Approximate values: calculated results with some random noise added.

According to approximate DFT-HSE06, the interface segregation energy with respect to a bulk-like site in InP for a substitutional Si impurity (Al or In site) at the In0.5Al0.5As/InP(001) interface (1.43×10¹⁴ per cm²) equals about -0.1 eV.
We consider a substitutional Fe impurity (Al or In site) at the In0.5Al0.5As/InP(001) interface (1.43×10¹⁴ per cm²), for which the approximate DFT-HSE06 interface segregation energy with respect to a bulk-like site in InP is about -0.07 eV.
The energy of segregation from the germanium interior to the interface obtained with approximate DFT-HSE06 for Sb in place of Ge or Si at the interface of Si0.5Ge0.5 on Ge(001) (1.55×10¹⁴ per cm²) (remark: the alloy is an ordered stand-in) is -0.1 eV.
Next is a substitutional C impurity (As or P site) at the In0.5Ga0.5P/GaAs(001) interface (0.78×10¹⁴ per cm²), where approximate DFT-r2SCAN puts the interface segregation energy with respect to a bulk-like site in In0.5Ga0.5P at -0.30 eV.
Next is N in place of Ge or Si at the interface of Si0.5Ge0.5 on Si(111) (1.95×10¹⁴ per cm²) (remark: another sort of site lies lower; the alloy is an ordered stand-in), where approximate DFT-r2SCAN puts the energy of segregation from the silicon interior to the interface at -0.2 eV.
Property: energy of segregation from the silicon interior to the interface; system: thallium substituted for germanium or silicon at the interface of Ge grown on Si(001) (0.84×10¹⁴ per cm²); approximate DFT-r2SCAN value: -0.36 eV.
Estimated interface segregation energy with respect to a bulk-like site in GaN for F as an interstitial at the interface of In0.25Ga0.75N on GaN(0001) (2.85×10¹⁴ per cm²) (approximate DFT-HSE06): about -0.62 eV.
Note on a substitutional Ge impurity (Al or Ga site) at the Al0.25Ga0.75As/GaAs(001) interface (1.56×10¹⁴ per cm²): interface segregation energy with respect to a bulk-like site in Al0.25Ga0.75As with approximate DFT-r2SCAN is about 0.03 eV.
According to approximate DFT-HSE06, the interface segregation energy with respect to a bulk-like site in In0.5Ga0.5As for a substitutional Te impurity (As or P site) at the In0.5Ga0.5As/InP(001) interface (1.43×10¹⁴ per cm²) equals 0.00 eV.
